ML-DFT (r2SCAN) gives the (110) surface of niobium dioxide chloride (space group Pnma, orthorhombic) an ionisation energy of 8.4 eV. ML-r2SCAN+D4 predicts that the (001) surface of LuSeCl (space group Pmmn, orthorhombic) has an ionisation energy of 6.6 eV. ML-r2SCAN+rVV10 predicts that the (0001) surface of calcium metaantimonate (space group P3̄1m, trigonal) has an ionisation energy of 5.8 eV. ML-DFT (r2SCAN) gives the (001) surface of Nb₂Mg₄KAsO₁₂ (space group C2, monoclinic) an ionisation energy of 4.9 eV. ML-r2SCAN+rVV10 predicts that the (0001) surface of NdAgTe2 (space group R-3m) (remark: 4f levels left out) has an ionisation energy of 5.1 eV. ML-r2SCAN+rVV10 gives the (120) surface of SiBrSe (space group Cmcm, orthorhombic) an ionisation energy of 5.8 eV. ML-DFT (r2SCAN) gives the (101̄) surface of SiOSe (space group P2₁/c, monoclinic) an ionisation energy of 6.5 eV. ML-DFT (r2SCAN) predicts that the (210) surface of YSO (space group Pnma, orthorhombic) has an ionisation energy of 6.6 eV. ML-DFT (r2SCAN) gives the (101) surface of Ho₃PON₄ (space group I4/mcm, tetragonal) (remark: 4f levels left out) an ionisation energy of 4.8 eV. ML-DFT (r2SCAN) predicts that the (01-12) surface of Ca2SrMgTa2O9 (space group P-3m1) has an ionisation energy of 6.0 eV. ML-DFT (r2SCAN) gives the (101̄) surface of ZnNaRbSiTe₄ (space group C2/c, monoclinic) an ionisation energy of 4.5 eV. ML-DFT (r2SCAN) predicts that the (001) surface of orthorhombic perovskite SZO (space group Pnma, orthorhombic) has an ionisation energy of 5.9 eV. ML-r2SCAN+rVV10 predicts that the (310) surface of HgLiBr₂ (space group I4₁md, tetragonal) has an ionisation energy of 6.5 eV. ML-r2SCAN+rVV10 gives the (001) surface of ZnHg₃S₄ (space group I4̄2m, tetragonal) an ionisation energy of 5.8 eV. ML-r2SCAN+rVV10 predicts that the (100) surface of BiNa₂Rb (space group Fm3̄m, cubic) has an ionisation energy of 2.1 eV. ML-DFT (r2SCAN) gives the (101) surface of C₂₂H₂₄O₆S₂ (space group P1̄, triclinic) an ionisation energy of 5.7 eV. ML-r2SCAN+rVV10 gives the (221) surface of lithium tetraselenophosphate (space group P4̄3m, cubic) an ionisation energy of 5.3 eV. ML-DFT (r2SCAN) predicts that the (100) surface of Mg₂Gd₂O₅ (space group Pnma, orthorhombic) has an ionisation energy of 5.3 eV. ML-DFT (r2SCAN) predicts that the (210) surface of AlCsGeO₄ (space group Pna2₁, orthorhombic) has an ionisation energy of 5.7 eV. ML-r2SCAN+rVV10 predicts that the (111) surface of Ge₃I₄Br₂ (space group Fdd2, orthorhombic) has an ionisation energy of 6.0 eV. ML-r2SCAN+rVV10 predicts that the (114) surface of Sn₂ZnMgAs₄ (space group I4̄2m, tetragonal) has an ionisation energy of 5.2 eV. ML-DFT (r2SCAN) predicts that the (001) surface of BaCaBiF7 (space group P2/c) has an ionisation energy of 6.9 eV. ML-DFT (r2SCAN) predicts that the (001) surface of ZnSnNb2O8 (space group P2) has an ionisation energy of 7.6 eV. ML-r2SCAN+rVV10 predicts that the (101) surface of Ho₃BiS₆ (space group P2₁/m, monoclinic) (remark: 4f levels left out) has an ionisation energy of 5.7 eV. ML-r2SCAN+rVV10 predicts that the (001) surface of ZrCa₂Te₄ (space group Pbam, orthorhombic) has an ionisation energy of 5.1 eV. ML-r2SCAN+rVV10 predicts that the (001) surface of K₆O₂IBr (space group P4/mmm, tetragonal) has an ionisation energy of 2.6 eV. ML-r2SCAN+rVV10 gives the (001) surface of In₃CuSe₅ (space group Pm, monoclinic) an ionisation energy of 5.4 eV. ML-r2SCAN+U gives the (110) surface of Ba2ScOsO6 (space group Fm-3m) an ionisation energy of 4.6 eV. ML-DFT (r2SCAN) predicts that the (320) surface of Al₂SiTe (space group Pna2₁, orthorhombic) has an ionisation energy of 5.0 eV. ML-DFT (r2SCAN) gives the (120) surface of PdMg₇Hg₈O₁₆ (space group C2/m, monoclinic) an ionisation energy of 4.8 eV. ML-r2SCAN+U+rVV10 predicts that the (100) surface of nickel metavanadate (space group P1̄, triclinic) has an ionisation energy of 8.3 eV. ML-DFT (r2SCAN) gives the (001) surface of Sc₂Sr₂O₅ (space group P2₁/c, monoclinic) an ionisation energy of 4.9 eV.